Na3Y3US8 (R-3m, rhombohedral) by ML-r²SCAN => bulk modulus 42 GPa